# Output of a DFT surrogate for real and hypothetical materials (not simulated directly)

Formula  Symmetry  Case  Functional  Remark  Result
ordered CuInW$_{1.5}$Mo$_{0.5}$O$_{8}$  P1, no. 1  -  ML-HSEsol  -  predicted electronic band gap 1.86 eV
amorphous 95.8ZrO$_{2}$–4.2Al$_{2}$O$_{3}$ (mol%)  -  -  ML-r2SCAN with HSE06's shift  a learned potential made the glass; this method failed a lab check  predicted band gap energy by the Tauc method 5.11 eV
Ge$_{2}$CuGa$_{3}$  P2, no. 3  -  ML-DFT (r2SCAN)  -  formation energy per atom 0.00 eV atom⁻¹
ordered Cs$_{0.5}$Li$_{0.5}$GdS$_{2}$  Cmcm, no. 63  (0 1 0) surface plane, from the bulk band edges  ML-DFT (r2SCAN)  -  ionization energy 3.37 eV
MoPt4Th3  P4/mmm  (101) surface  ML-DFT (r2SCAN)  -  γ$_{surf}$ 1.39 J/m2
bilayer SnTl2Se4  -  -  ML-r2SCAN+rVV10  this method failed a lab check  work of adhesion 0.329 J/m2
fcc Pd (100)/tetragonal LaCuOSe (100)  -  -  ML-r2SCAN+rVV10 with HSE06 band edges  this method failed a lab check  electron Schottky barrier 1.89 eV
ZrAlInMo$_{2}$N$_{6}$  P$\bar{1}$, no. 2  ($\bar{1}$ 1 2) surface plane  ML-DFT (r2SCAN)  -  ionization energy 4.07 eV
Rb$_{2}$AgTaO$_{4}$  P4/mmm, no. 123  neutral Ag monovacancy, Ag-rich  ML-DFT (r2SCAN)  -  formation energy 0.95 eV
Li3Cu2Ga5S10  P21  -  ML-DFT (r2SCAN)  -  electronic dielectric permittivity ε$_{el}$ (r2SCAN meta-GGA) 5.57
Ta$_{8}$TeW$_{7}$N$_{8}$  C2, no. 5  -  ML-PBEsol + spin-orbit coupling  -  electron-phonon resistivity at 300 K 36.7 μΩ·cm
a-Al$_{2}$O$_{3}$/Pt$_{3}$Bi interface, interfacial oxygen 4.5 nm⁻²  -  -  ML-DFT (r2SCAN)  a learned potential made the glass; this method failed a lab check  Φ$_{m}$,eff 5.52 eV
a-HfO$_{2}$/TlW interface  -  -  ML-DFT (r2SCAN)  a learned potential made the glass  unrelaxed interfacial separation energy per unit area 0.49 J/m2
Y3Cu2Al4  C2/m  -  ML-DFT (r2SCAN)  -  G-modulus 53 GPa
amorphous 42.4TiO$_{2}$–40ZrO$_{2}$–17.6Al$_{2}$O$_{3}$ (mol%)  -  -  ML-r2SCAN+rVV10  a learned potential made the glass  volumetric mass density 4.34 g/cm³
Be2GaPN4  Pnma  -  ML-DFT (r2SCAN)  -  formation energy per atom -1.00 eV atom⁻¹